Surrogate-model predictions

[estimated r²SCAN+rVV10] hexagonal Hf(10-10)/β′-TaRu(101) stack: ideal work of separation = 4.37 J m-2
[estimated r²SCAN+rVV10] tetragonal Zr3Te(110)/cubic MgPd(110) stack: ideal work of separation = 2.82 J m-2
[estimated r²SCAN+rVV10] hexagonal TiSe(10-10)/cubic YZn(110) stack: ideal work of separation = 1.6 J m-2
[estimated r²SCAN+rVV10] β′-NbRu(101)/cubic LuMg(100) stack: ideal work of separation = 3.35 J m-2
[estimated r²SCAN+rVV10] C15 NdPt2(110)/orthorhombic LaCrO3(100) stack (remark: this method failed a lab check: work of separation): ideal work of separation = 2.34 J m-2
[estimated r²SCAN+rVV10] cubic LaPb3(111)/NiAs-type RhTe(10-11) stack: ideal work of separation = 1.76 J m-2
[estimated r²SCAN+rVV10] orthorhombic La3TaO7(110)/rhombohedral Ca2AsI(0001) stack: ideal work of separation = 0.83 J m-2
[estimated r²SCAN+rVV10] monoclinic AlNbO4(20-1)/cubic MnS(100) stack: ideal work of separation = 0.71 J m-2
[estimated r²SCAN+rVV10] cubic NiMnSb(111)/orthorhombic CrSBr(001) stack (remark: this method failed a lab check: work of separation): ideal work of separation = 0.61 J m-2
[estimated r²SCAN+rVV10] cubic YMg(100)/orthorhombic NiSi(001) stack: ideal work of separation = 3.46 J m-2
[estimated r²SCAN+rVV10] I4/mmm CaO2(001) on I-42d CaGeN2(101): ideal work of separation = 1.32 J m-2
[estimated r²SCAN+rVV10] rhombohedral B6As(10-11)/orthorhombic Rh2S3(001) stack: ideal work of separation = 3.13 J m-2
[estimated r²SCAN+rVV10] L12 VRh3(100)/NaCl-type ThGe(100) stack: ideal work of separation = 3.64 J m-2
[estimated r²SCAN+rVV10] interface between Sr(111) and MgF2(101) (rutile type) (remark: this method failed a lab check: a work of adhesion's change between two substrates): ideal work of separation = 0.52 J m-2
[estimated r²SCAN+rVV10] orthorhombic ScGe(111)/cubic Ca(110) stack: ideal work of separation = 1.33 J m-2
[estimated r²SCAN+rVV10] I4/mcm Hf2Si(101) on Fm-3m Pt(111): ideal work of separation = 5.57 J m-2